# Neural-network predictions for real and hypothetical materials

Ba12SnH3W9 [Im-3], neutral tin monovacancy (V_Sn), at the Sn-rich extreme
functional: ML-DFT (r2SCAN)
formation enthalpy: 2.37 eV

Nb3Cu7Ni2Ag6O24 [P-1], neutral O vacancy, O-rich
functional: ML-DFT (r2SCAN)
formation enthalpy: 0.67 eV

Al2SeO6 [P321], neutral oxygen monovacancy (V_O), at the O-rich extreme
functional: ML-DFT (r2SCAN)
formation enthalpy: 2.71 eV

Ir3Sn [P63/mmc], neutral iridium monovacancy (V_Ir), at the Ir-rich extreme
functional: ML-DFT (r2SCAN)
formation enthalpy: 0.16 eV

Cd2Tl5 [I4/mmm], neutral Cd vacancy, Cd-rich
functional: ML-DFT (r2SCAN)
formation enthalpy: 0.26 eV

Tb7FeH12 [R-3], neutral H vacancy, H-rich
functional: ML-r²SCAN+rVV10
formation enthalpy: 1.33 eV

SrCaSbF [P4/nmm], neutral strontium monovacancy (V_Sr), at the Sr-rich extreme
functional: ML-DFT (r2SCAN)
formation enthalpy: 4.39 eV

Fe5Sn2GeIr8Rh4 [P-3m1], neutral iron monovacancy (V_Fe), at the Fe-rich extreme
functional: ML-DFT (r2SCAN)
formation enthalpy: 1.16 eV